* Mn5Co8Ga3 (No. 166): ML-DFT (r2SCAN) B0 184 GPa